Surrogate-model predictions for possibly hypothetical materials (not calculations)

When AgSc6Sb5Te5 [Pbcm] is calculated with ML-r2SCAN meta-GGA, the intrinsic resistivity at 300 K is 47 μΩ·cm.
When SbTe [P4/nmm] is calculated with ML-r2SCAN meta-GGA, the intrinsic resistivity at 300 K is 37.5 μΩ·cm.
We ran ML-r2SCAN meta-GGA on GaHgEr [P6_3mc] and found that its intrinsic resistivity at 300 K is 32.0 μΩ·cm.
We ran ML-DFT (PBEsol) on AuZr2B6 [Pbam] and found that its intrinsic resistivity at 300 K is 25.3 μΩ·cm.
We ran ML-r2SCAN meta-GGA on Rh4Bi9Ga3V8 [R3m] and found that its intrinsic resistivity at 300 K is 159 μΩ·cm.
When Zn2Al2ThNa [C2/c] is calculated with ML-PBEsol + spin-orbit coupling, the intrinsic resistivity at 300 K is 56 μΩ·cm.
We ran ML-r2SCAN meta-GGA on V2Hf3 [P4/mbm] and found that its intrinsic resistivity at 300 K is 162 μΩ·cm.
We ran ML-r2SCAN meta-GGA on Zn8SnSb2Au3 [I-4] and found that its intrinsic resistivity at 300 K is 38.4 μΩ·cm.
When Zr3Ti8C7 [P-3m1] is calculated with ML-r2SCAN meta-GGA, the intrinsic resistivity at 300 K is 36.8 μΩ·cm.
When Au7Pd7FeGa23 [Immm] is calculated with ML-r2SCAN meta-GGA, the intrinsic resistivity at 300 K is 32.0 μΩ·cm.
When Co2Mn [P-3m1] is calculated with ML-r2SCAN meta-GGA, the intrinsic resistivity at 300 K is 9.1 μΩ·cm.
When IrPd3Al4 [R3] is calculated with ML-r2SCAN meta-GGA, the intrinsic resistivity at 300 K is 17.9 μΩ·cm.